Estimated by a model fitted to DFT

[surrogate HSE06] 4H-SiC (P63mc), P on Si's site next to interstitial Fe: association energy for E_F at the VBM (energy cost of separating the pair) = -0.86 eV
[ML-predicted HSE06] HfO2 (Pca21), interstitial Co next to interstitial Mn: association energy for Fermi level at the host's own trapped hole's level (energy cost of separating the pair) = -2.27 eV
[surrogate HSE06] Si, Ni_i–Fe_i center: association energy for E_F at the CBM (energy cost of separating the pair) = 0.18 eV
[ML-HSE06] hexagonal La2O3 (P-3m1), Al on La's site next to interstitial K: association energy for (Al_La–K_i)⁰ from Al_La⁻ + K_i⁺ (energy cost of separating the pair) = 0.56 eV
[surrogate HSE06] monoclinic Ga2O3, Se_O–Al_Ga center: association energy for Fermi level at the host's own trapped hole's level (energy cost of separating the pair) = 0.41 eV
[ML-predicted HSE06] alpha-quartz SiO2, V_Si–B_Si center: association energy for E_F at the CBM (energy cost of separating the pair) = -2.08 eV
[ML-estimated HSE06] wurtzite GaN (P63mc), K on Ga's site next to Y on Ga's site: association energy for (K_Ga–Y_Ga)²⁺ from K_Ga²⁺ + Y_Ga⁰ (energy cost of separating the pair) = 0.11 eV
[estimated HSE06] monoclinic ZrO2 (P21/c), Cl on O's site next to Te on O's site: association energy for (Cl_O–Te_O)⁺ from Cl_O⁺ + Te_O⁰ (energy cost of separating the pair) = 0.54 eV
[estimated HSE06] rhombohedral LaAlO3 (R-3c), N on O's site next to Zr on La's site: association energy for (N_O–Zr_La)⁴⁺ from N_O³⁺ + Zr_La⁺ (energy cost of separating the pair) = 0.27 eV
[ML-HSE06] θ-Al2O3, H_i–Sn_Al center: association energy for E_F at midgap (energy cost of separating the pair) = -0.54 eV
[estimated HSE06] β-Si3N4 (P63/m, #176), O_i–N_Si center: association energy for (N_Si–O_i)³⁻ from N_Si⁻ + O_i²⁻ (energy cost of separating the pair) = 0.25 eV
[estimated HSE06] wurtzite AlN (P63mc), vacancy of Al next to a vacancy of Al: association energy for neutral pair from neutral constituents (energy cost of separating the pair) = 0.84 eV